Please note that all values here are machine-learned estimates of the indicated method's results, not actual calculations or measurements. Some random noise has been added.

ML-predicted HSE06 | Si (Fd-3m) containing an extra Zn atom between lattice sites attached to a complex of one vacancy and one Te on adjoining lattice sites (remark: all defects neutral) | incremental interstitial binding energy | 4.94 eV
For the pair stabilization energy (energy saved by combining two neutral defects into a neutral complex) of Cu at a site normally held by Ge paired with Cr occupying one Ge site at nearest-neighbour distance in germanium, ML-predicted HSE06 yields 0.3 eV.
Q: What is the ML-predicted HSE06 pairwise binding energy for the 1NN complex of interstitial Au with an extra Al atom between lattice sites in SiGe (remark: all defects neutral)? A: 1.7 eV.
ML-predicted HSE06 pair binding energy (energy of the isolated neutral defects minus that of the neutral pair) for ZnS (F-43m) containing the O_i defect and interstitial vanadium as nearest neighbours: 4.43 eV.
For a system consisting of the V(110)/Ti5Si3(10-10) (Mn5Si3 structure) interface after the addition of H at a dose of 5.3e14 cm^-2 (remark: this method has passed no lab check, and failed one on pairs that react), the ML-predicted r2SCAN+rVV10 interfacial work of separation (both surfaces relaxed, impurity retained by the one that binds it more strongly) is 4.6 J/m2.
For the binding energy (neutral pair relative to its separate neutral parts, positive if bound) for H occupying one As site as a nearest neighbour of a single Ga atom replacing B in zinc-blende BAs, the ML-predicted HSE06 value is 1.6 eV.
Our ML-predicted r2SCAN estimate of the segregation energy (minimum dopant energy over interface sites minus its energy within the semiconductor) for vanadium at an interstitial site at the interface that Si3Ge(001) forms with amorphous Al2O3 (remark: an idealized interface; a learned potential made the glass) is about -1.33 eV.
We report the ML-predicted HSE06 defect binding energy (pair and separate parts all uncharged, positive means bound) for the O monovacancy and one B atom in an interstitial position in adjacent positions in the bixbyite Y2O3 lattice as 2.2 eV.
According to ML-predicted HSE06, the neutral-pair binding energy (positive when the pair is more stable than its separate neutral parts) for a pair of adjacent defects in SiGe comprising a single Mg atom replacing Si and the Cu-on-Si substitution equals about 0.5 eV.
Using ML-predicted HSE06, we find that the defect-pair binding energy for Ti at an interstitial site and one Mo atom in place of a host W atom in adjacent positions in the WSe2 (P63/mmc) lattice (remark: all defects neutral) is about 1.3 eV.
The ML-predicted HSE06 prediction for the interstitial-to-cluster binding energy of Si (Fd-3m) containing the Ni_i defect attached to a complex of one vacancy and one Al on adjoining lattice sites (remark: all defects neutral) is about 2.68 eV.
The ML-predicted r2SCAN+rVV10 functional places the interfacial work of separation (both surfaces relaxed, impurity retained by the one that binds it more strongly) for polar orthorhombic hafnia-type ZrO2(100) covered first with 3.1 atoms of Cl per square nanometre and then with TiN(001) (remark: this method failed a lab check: a work of adhesion's change between two substrates) at 0.57 J/m2.
For the first-neighbour pair formed by Zr at an interstitial site and Hf occupying one Al site in rhombohedral LaAlO3, ML-predicted HSE06 gives the binding energy (energy released when two neutral defects form a neutral pair) as 0.1 eV.
With exchange and correlation described by ML-predicted r2SCAN, the relaxed interfacial work of separation for V-ended A15-type V3Si(001) coated with W(110), with a sheet density of 3.4e14 S atoms per cm² at the boundary (remark: not checked against measurements) is 2.38 J/m2.
Result for Mo at an interstitial site at the interface between Pt2Si and SiGe(001) (remark: an idealized interface), ML-predicted r2SCAN level, segregation energy (final minus initial energy as the dopant leaves the semiconductor interior for the best interface site): -0.61 eV.
With the ML-predicted r2SCAN functional, the interfacial segregation energy for interstitial B at the interface that Ge(111) forms with VSi2 (remark: an idealized interface) works out to about -3.8 eV.
Modelling an interface holding Al at a coverage of 0.94 ML between Ag(001) and Ta2B(101) (CuAl2 structure) (remark: not checked against measurements) with ML-predicted r2SCAN, one finds that the relaxed film-substrate work of separation is 2.1 J/m².
